compound  symmetry  theory  remark  estimated band gap [eV]
Al2C  P6_3/mmc  ML-hybrid DFT (HSE06)  -  0.00
CsRbZnBr4  P2_1/m  ML-hybrid DFT (HSE06)  -  4.99
ordered W4.75Mo0.25Si  Pmmm  ML-hybrid DFT (HSE06)  -  0.00
FeTi3Zn2(PO4)6  P1  ML-hybrid DFT (HSE06)  -  1.60
CsGaP  C2/m  ML-HSEsol  -  0.97
Ti2Pt2Zn  C2/c  ML-hybrid DFT (HSE06)  -  0.00
LaWSbO6  C2  ML-G0W0 with spin-orbit coupling  -  4.49
Cu2Si3Hg4B2S12  P63mc  ML-GW (G0W0@r2SCAN)  -  1.87
Ca2CrSO8  Cm  ML-hybrid DFT (HSE06)  -  3.64
K2ThTe3O12  Pnma  ML-hybrid DFT (HSE06)  -  3.57
NaLaCdF6  C2/c  ML-hybrid DFT (HSE06)  -  7.27
Sr5Pr3Ag3Se15  Pnma  an ML model of an optimally tuned hybrid  4f levels left out  1.30